Learned estimates of DFT results for materials that may not exist:

[ML-r²SCAN+rVV10] Sn(100)/1L-ZrS3: unrelaxed work of separation W_sep = 0.4 J m-2
[ML-r²SCAN+rVV10] H1 Hg1 S1 (P2_1/c, No. 14): hole effective mass mp* = 0.9 m0
[ML-r²SCAN on a learned potential's paths] BaBiO(LaO3) (Pnma), Ba migration by the interstitial mechanism, charge: 2, path: the easiest: activation energy for migration = 0.4 eV
[ML-r²SCAN0] Cu1 F24 Na2 Np5 (P-1, No. 2): low-frequency dielectric constant = 8
[ML-DFT-r2SCAN] Sc3Cu4Cr4 (Immm), (100) surface: surface energy per unit area = 1.7 J m-2
[ML-r²SCAN with HSE06's shift] amorphous niobium zirconium oxide (Zr/(Nb+Zr) = 0.21) (remark: a learned potential made the glass; this method failed a lab check): estimated Eg (Tauc) = 4.2 eV
[ML-DFT-r2SCAN] a-BHfSiNbOx (B:Hf:Si:Nb = 38:25:19:18) (remark: a learned potential made the glass): static relative permittivity = 9
[ML-r²SCAN+rVV10] Sc6BiAs2S3 (C2/m), (11-2) surface: electron work function = 3.4 eV